{"formula": "Mo2N(101) (I4_1/amd) deposited on AlAs(100) (F-43m)", "xc": "ML-r2SCAN+rVV10 with HSE06 band edges", "remark": "this method failed a lab check", "electron barrier [eV]": 1.05}
{"formula": "Fm-3m YSb(100) on Pnma TaVO5(100)", "xc": "ML-r2SCAN+rVV10 with HSE06 band edges", "remark": "this method failed a lab check", "electron barrier [eV]": 0.03}
{"formula": "TaTe2(20-1) (C2/m) deposited on Zn2SnO4(100) (Imma) [spinel (110)]", "xc": "ML-r2SCAN+rVV10 with HSE06 band edges", "remark": "this method failed a lab check", "electron barrier [eV]": 0.55}
{"formula": "Bi4Se3(0001) (R-3m) deposited on GeSb2Te4(0001) (R-3m)", "xc": "ML-r2SCAN+rVV10 with HSE06 band edges", "remark": "this method failed a lab check", "electron barrier [eV]": 0.00}
{"formula": "Co2Si(001) (Pnma) deposited on SbI3(0001) (R-3)", "xc": "ML-r2SCAN+rVV10 with HSE06 band edges", "remark": "this method failed a lab check", "electron barrier [eV]": 0.65}
{"formula": "ScSe(100) (Fm-3m) deposited on AlSb(111)B (F-43m), fit 3", "xc": "ML-r2SCAN+rVV10 with HSE06 band edges", "remark": "this method failed a lab check", "electron barrier [eV]": 0.88}
{"formula": "Pm-3m NbIr3(110) on F-43m AlSb(110)", "xc": "ML-r2SCAN+rVV10 with HSE06 band edges", "remark": "this method failed a lab check", "electron barrier [eV]": 1.01}
{"formula": "PtSi(100) (Pnma) deposited on MgNb2O6(010) (Pbcn)", "xc": "ML-r2SCAN+rVV10 with HSE06 band edges", "remark": "this method failed a lab check", "electron barrier [eV]": 0.97}